Learned estimates of DFT results for real and hypothetical materials (not simulated directly)

Formula & Space group & Case & Method & Remark & Result \\
\hline
Ni3LaGa2 & R3c & - & ML-DFT-r2SCAN & - & B0 119 GPa \\
MgMo3Sn3O13 & P63 & interstitial H & an ML model of the study of a defect (r2SCAN, against HSE06's band edges, with one trapped carrier's self-interaction removed) & further charges may be stable & E_form (mid-gap Fermi level, growth conditions favoring the defect) 0.4 eV \\
Ca2Mg12Ir7 & P-6 & (0001) surface & ML-DFT-r2SCAN & - & γ_surf 1.1 J/m^2 \\
amorphous Si0.92Y0.08O1.96 & - & - & ML-r2SCAN with HSE06's shift & a learned potential made the glass; this method failed a lab check & predicted optical band gap (Tauc) 6.9 eV \\
MnGa2AlO6 & C2/c & - & ML-DFT-r2SCAN & without LO-TO splitting & top zone-centre optical mode 786 cm⁻¹ \\
trigonal TiTe2(0001) on a vacancy-ordered double perovskite Cs2ZrCl6(100) substrate & - & - & ML-r2SCAN+rVV10 with HSE06 band edges & this method failed a lab check & Schottky barrier Φn 3.0 eV \\
Sc3CuSb4Te4S4 & Pnma & Sb and Cu on each other's sites, charge: 0 & ML-DFT-r2SCAN & - & close anti-site pair energy 1.8 eV \\
interface of In0.5Ga0.5As0.9375P0.0625 with MgSTe (43.75% Te) on a (110) InP substrate & - & - & ML-HSE06+SOC & this method failed a lab check & Ev(In0.5Ga0.5As0.9375P0.0625) - Ev(MgS0.5625Te0.4375) 1.0 eV \\
AlGaAs2 channel with an a-Al0.8Sc0.2O1.5 dielectric & - & - & ML-r2SCAN with hybrid band edges & a learned potential made the glass; this method failed a lab check & conduction band offset (Al0.8Sc0.2O1.5 relative to AlGaAs2) 1.6 eV \\
LiLaMo2O8 & I-4 & - & ML-DFT-HSE06 & - & predicted VBM–CBM gap 4.9 eV \\
interface of β-(Al0.25Ga0.75)2O3 with β-Al0.5In0.5GaO3 on a (−201) β-Ga2O3 substrate & - & - & an ML model of a dielectric-dependent hybrid+SOC & this method failed a lab check & Ev(β-Al0.5Ga1.5O3) - Ev(β-Al0.5In0.5GaO3) -0.4 eV \\
Ta2VO6 & C2/m & for T = 300 K & ML-r2SCAN+U & - & isotope-pure lattice thermal conductivity (LTC) 6 W/m-K \\